Estimates for ideal, clean interfaces

[surrogate r²SCAN+rVV10] I4/mcm Ni2B(101)/Cmcm Nb2B3(010) interface: work per unit area to separate the interface into two free surfaces = 4.92 J m-2